Estimates, from a fitted model

Columns: ML-estimated Young's modulus [GPa]; ML-estimated average atomic volume [Å³/atom]; ML-estimated coefficient of thermal expansion [10⁻⁶/K]; ML-estimated thermal conductivity [W/(m K)]; ML-estimated energy of formation [eV/atom]
NbSe₁₂ is 25.9, 27, 25.0, 1.0, -0.21
GdFe₃.₉₆Al₇.₂In₀.₈ is 183, 15.4, 11.8, 12, -0.36
Li3Hf10Cu2Mo3N17 is 290, 11.2, 8.5, 5.9, -1.37
Cmmm Hf5B6 is 415, 12.1, 6.3, 49, -0.93
Ba₀.₉₂Ni₄Sb₆.₄₃Sn₅.₅₇ is 115, 23, 13.2, 17, -0.33
MgSe2 is 78, 22, 13.6, 2.9, -0.99
Y₀.₂₁Sb₁.₇₉Te₃ is 48.9, 32, 16.9, 0.9, -0.26
Ca₂V₈C₉N is 322, 10.7, 8.3, 13, -0.54
AlH₂ is 38.3, 11.4, 18.1, 13, 0.00
Hf₀.₉₉La₀.₀₁C₀.₉₆₇ is 440, 12.9, 7.3, 36, -1.08
CeY₄S₈ is 89, 23, 11.1, 1.5, -2.37
Gd₃NbO₇ is 182, 13.6, 9.3, 1.0, -3.59
SiMn₄Mo₄N is 293, 12.6, 10.6, 7.9, -0.30
Eu₅GeBr₆O₄ is 50, 24, 17.8, 1.4, -2.62
PdIr₀.₅₂₈Pt₀.₃₅₂ is 226, 14.5, 9.7, 57, 0.07
Hf0.95Ta0.05C0.91 is 443, 12.8, 7.1, 32, -1.10
SbVCr2O8 is 233, 10.6, 5.9, 6.1, -2.15
Pnma HfTl is 124, 22, 11.8, 17, -0.15
P4/mbm Yb₂ZnSi₂ is 109, 19.7, 13.5, 10, -0.64
WIn2 is 134, 21, 11.2, 12, 0.17
HoMnSi₂ is 178, 16.5, 12.1, 4.6, -0.65
La₀.₃₈Sr₀.₆₂B₆ is 327, 10.2, 5.5, 34, -0.46
CHf₀.₁₁₉Ta₀.₇₉Ti₀.₀₅₁V₀.₀₄ is 501, 11.1, 7.3, 22, -0.77
GaPMn₃ is 157, 13.4, 16.1, 7.5, -0.41